Machine-learning estimates for known or invented materials:

| Crystal | Space group | Theory | Shear modulus of elasticity [GPa] |
|---|---|---|---|
| CaRuZn<sub>2</sub> | Cmcm, No. 63 | ML-r2SCAN meta-GGA | 25.5 |
| La2Co5B4 | C2/m | ML-r2SCAN meta-GGA | 84 |
| Rb<sub>6</sub>Ti<sub>2</sub>TeW<sub>3</sub>O<sub>18</sub> | P-1, No. 2 | ML-r2SCAN meta-GGA | 18.0 |
| AuZn<sub>2</sub>Bi | Cm, No. 8 | ML-r2SCAN+rVV10 | 15.3 |